ML-r2SCAN meta-GGA gives Nb10Ga6S (P-31m, No. 162) (remark: without LO-TO splitting) a highest phonon wavenumber at q = 0 (without LO–TO splitting) of 361 cm⁻¹.